Estimated by a model fitted to DFT

- wurtzite AlN, interstitial Be atom next to an interstitial Li atom (Be_i–Li_i): ML-estimated HSE06 E_bind for Fermi level at the valence band maximum (positive if bound) -0.89 eV